Surrogate-model predictions

formula & case & method & remark & (0/-1) charge transition level above the VBM [eV] \\
\hline
hafnon (HfO4Si) & As-Ge pair (As_O–Ge_Hf) & ML-HSE06 & shallow levels aren't counted & 3.01 \\